amorphous 86GeO$_2$–14MgO (mol%) by an ML model of a learned potential → density 3.28 g/cm³
a-Mg0.54Ta0.3Si0.16O1.61 by an ML model of a learned potential → density 4.89 g/cm³
orthorhombic CuTe (001) on top of tetragonal BaCu2O2 (001), lattice match 2 by ML-r2SCAN+rVV10 with HSE06 band edges (remark: this method failed a lab check) → electron barrier 1.80 eV
Sr2Ca3Sn3S8 in #8 by ML-r2SCAN+rVV10 → mean lattice thermal conductivity with one isotope of each element at 300 K by the Boltzmann equation in r2SCAN 1.76 W/(m K)
a-S0.86Ge0.14 by ML-r2SCAN+D3 (remark: a learned potential made the glass) → formation energy -0.07 eV/atom
a-Si0.57La0.34Ti0.09O1.83 by ML-r2SCAN+rVV10 (remark: a learned potential made the glass) → formation energy -3.31 eV/atom
Ba3GeO in Pnma by ML-DFT-r2SCAN → mean lattice thermal conductivity with one isotope of each element at 300 K by the Boltzmann equation in r2SCAN 1.10 W/(m K)
amorphous Si45Al31Ti24 oxide by ML-DFT-r2SCAN (remark: a learned potential made the glass) → static dielectric constant 7.30